Machine-learning estimates, not calculations

Formula	Case	Theory	Remark	Result
4H-silicon carbide	Li-C pair (Li_{i}–C_{i})	ML-estimated hybrid DFT (HSE06)	-	binding energy Eb (energy released on pairing) for Fermi energy at mid-gap 1.03 eV
α-gallium(III) nitride	Na-N pair (Na_{i}–N_{i})	ML-hybrid DFT (HSE06)	shallow levels aren't counted	(2+/1+) double donor level above the valence band 1.18 eV
baddeleyite-type hafnium dioxide	Na-W pair (Na_{i}–W_{Hf})	ML-predicted hybrid DFT (HSE06)	-	binding energy Eb (energy released on pairing) for Fermi energy at the conduction band edge 1.02 eV
corundum (aluminium oxide)	Mn-Cl pair (MnAl–ClO)	estimated hybrid DFT (HSE06)	-	binding energy Eb (energy released on pairing) for Fermi energy at the valence band edge -0.51 eV